ML-r2SCANh predicts that GaGeSi2N5 (P21/m) has a low-frequency dielectric constant of 8.

ML-r²SCAN gives thulium cobalt rhodium oxide (Tm5Co2Rh3O15) (P-1) a low-frequency dielectric constant of 18.

ML-r²SCAN predicts that C5H9LiO2 (P2_1/c) has a low-frequency dielectric constant of 3.6.

ML-r²SCAN predicts that rubidium stannate (P6_3/mcm) has a low-frequency dielectric constant of 10.

ML-r2SCAN+rVV10 gives SrIn2P2 (P63/mmc) a low-frequency dielectric constant of 16.

ML-r²SCAN gives MgAlO(BO3) (Pmc21) a low-frequency dielectric constant of 8.

ML-r²SCAN gives C19H15NOS2 (P2_1) a low-frequency dielectric constant of 4.0.

ML-PBEsol+U predicts that C18H26N4NiO4 (P-1) has a low-frequency dielectric constant of 4.0.